Output of a DFT surrogate (not first-principles results)

monoclinic AlTlO3 (P2/c, No. 13) was studied in ML-HSE06, where its predicted E_gap equals 2.31 eV. Within ML-HSE06, monoclinic Mo6TlSe6S2 (Cm, No. 8) is found to have a predicted E_gap of 0.00 eV. orthorhombic CdK5Fr2As3 (Pnma, No. 62) was studied in ML-G0W0 with spin-orbit coupling, where its predicted E_gap equals 1.28 eV. monoclinic UAc2Ba3N6 (C2/m, No. 12) was studied in ML-HSE06, where its predicted E_gap equals 1.30 eV. SrPtSi4S10 (P4/ncc) was studied in ML-HSE06, where its predicted E_gap equals 3.04 eV. Within ML-HSE06, cubic TaNiCoBaO6 (F-43m, No. 216) is found to have a predicted E_gap of 3.21 eV. Within ML-HSE06, rhombohedral GaInBa4SrO8 (R3m, No. 160) is found to have a predicted E_gap of 3.74 eV. Within ML-HSE06, orthorhombic Y9S8F11 (P2_12_12, No. 18) is found to have a predicted E_gap of 2.77 eV. ZrMoC2 (R3m) was studied in ML-HSE06, where its predicted E_gap equals 0.00 eV. Within ML-HSE06, Na2GaS2F (P-3m1) is found to have a predicted E_gap of 3.21 eV. Within ML-HSE06, monoclinic Cd2BaSe3 (Cc, No. 9) is found to have a predicted E_gap of 2.06 eV. orthorhombic GaAcO3 (Pnma, No. 62) was studied in ML-HSE06, where its predicted E_gap equals 5.10 eV. Within ML-HSE06, hexagonal Pu3I3F5 (P-62m, No. 189) is found to have a predicted E_gap of 0.00 eV. triclinic Mg2BaSi3As3P3 (P1, No. 1) was studied in ML-DD-r2SCANH with spin-orbit coupling, where its predicted E_gap equals 1.72 eV. Within ML-HSE06, K4GeSe4 (P-43n) is found to have a predicted E_gap of 3.11 eV. Within ML-HSE06, Ra7SrU4As8O40 (P1) is found to have a predicted E_gap of 4.11 eV. Within ML-GW (G0W0@r2SCAN), orthorhombic ordered Ba0.5Sr0.5F2 (Cmc2_1, No. 36) is found to have a predicted E_gap of 10.57 eV. trigonal UKRbBr6 (P-31c, No. 163) was studied in ML-HSE06, where its predicted E_gap equals 3.16 eV. Within ML-HSE06, NaV(SO4)F2 (Pccn) is found to have a predicted E_gap of 3.39 eV. orthorhombic Ga2Mg2O5 (Pmma, No. 51) was studied in ML-GW (G0W0@r2SCAN), where its predicted E_gap equals 5.00 eV. monoclinic W7GaNaP2 (P2_1/m, No. 11) was studied in ML-HSE06, where its predicted E_gap equals 0.00 eV. orthorhombic CuNb15K3SbO42 (Pmn2_1, No. 31) was studied in ML-HSE06, where its predicted E_gap equals 2.07 eV. monoclinic Co2FeCa3Ba3N6 (C2/m, No. 12) was studied in ML-GW (G0W0@HSE06), where its predicted E_gap equals 1.28 eV. Within ML-HSE06, orthorhombic VSrAsO2 (Cmcm, No. 63) is found to have a predicted E_gap of 0.00 eV.